Estimated by a model fitted to DFT

ML-estimated r2SCAN+rVV10 predicts that Fm-3m PbS(111) on P63/mmc BN(0001) has an ideal work of separation (W_sep) of 0.23 J m⁻². ML-estimated r2SCAN+rVV10 gives a film of Cs (110) [Im-3m] on CdS (10-10) [P63mc] (remark: this method failed a lab check: work of separation) an ideal work of separation (W_sep) of 0.63 J m⁻². ML-estimated r2SCAN+rVV10 predicts that a film of NdSe (100) [Fm-3m] on Ni3P (110) [I-4] has an ideal work of separation (W_sep) of 2.05 J m⁻². ML-estimated r2SCAN+rVV10 gives a film of BaZnF4 (010) [Cmc21] on RbSmS2 (10-14) [R-3m] an ideal work of separation (W_sep) of 0.62 J m⁻². ML-estimated r2SCAN+rVV10 gives a film of FeCo (110) [Pm-3m] on Nb3Ge (100) [Pm-3n] an ideal work of separation (W_sep) of 4.15 J m⁻². ML-estimated r2SCAN+rVV10 predicts that a film of Ru (10-11) [P63/mmc] on NbSe3 (001) [P21/m] has an ideal work of separation (W_sep) of 2.59 J m⁻². ML-estimated r2SCAN+rVV10 gives Fm-3m Rh(111) on P-4m2 InGaAs2(100) [zincblende (110)] (remark: this method failed a lab check: work of separation) an ideal work of separation (W_sep) of 2.86 J m⁻². ML-estimated r2SCAN+rVV10 gives a film of SnWO4 (010) [Pnna] on Cu2CdSnS4 (103) [I-42m] an ideal work of separation (W_sep) of 0.45 J m⁻². ML-estimated r2SCAN+rVV10 predicts that a film of W (110) [Im-3m] on TlInSe2 (100) [I4/mcm] (remark: this method failed a lab check: work of separation) has an ideal work of separation (W_sep) of 1.85 J m⁻². ML-estimated r2SCAN+rVV10 predicts that a film of P (010) [Cmce] on RbLuO2 (10-14) [R-3m] has an ideal work of separation (W_sep) of 0.44 J m⁻². ML-estimated r2SCAN+rVV10 predicts that a film of Hf5Si3 (10-10) [P63/mcm] on K (110) [Im-3m] has an ideal work of separation (W_sep) of 0.99 J m⁻². ML-estimated r2SCAN+rVV10 gives a film of MnAs (10-10) [P63/mmc] on BaTe2 (101) [I4/mcm] (remark: this method failed a lab check: work of separation) an ideal work of separation (W_sep) of 1.05 J m⁻². ML-estimated r2SCAN+rVV10 predicts that a film of ZnSe (110) [F-43m] on CuAlSe2 (101) [I-42d] has an ideal work of separation (W_sep) of 0.36 J m⁻². ML-estimated r2SCAN+rVV10 gives Al (001) in contact with GeO2 (110) (rutile structure) (remark: this method failed a lab check: a work of adhesion's change between two substrates) a separation work of 1.44 J m⁻². ML-estimated r2SCAN+rVV10 gives a film of Th (111) [Fm-3m] on Cu3Ge (100) [Pmmn] an ideal work of separation (W_sep) of 2.73 J m⁻². ML-estimated r2SCAN+rVV10 gives C2/m Ni3Sn4(100) on R-3m CaCN2(11-20) (remark: this method failed a lab check: work of separation) an ideal work of separation (W_sep) of 1.1 J m⁻².